# Values estimated by a neural network for real and hypothetical materials

We ran ML-HSE06 on a learned potential's paths on copper vacancy hopping in Dy2CuHf4O12 (dysprosium copper hafnium oxide) [P-1] (ion charge: 2, path: the easiest) and found that its migration energy ΔEm is 1.9 eV.
We ran ML-r2SCAN+rVV10 on Im-3m W(100) on P21/m ZrSe3(001) (remark: this method failed a lab check) and found that its work of separation per unit area is 2.9 J/m².